Neural-network predictions

formula	symmetry	functional	shear modulus [GPa]
Y8Zr7NiTe9	I-4	ML-r²SCAN+rVV10	43.9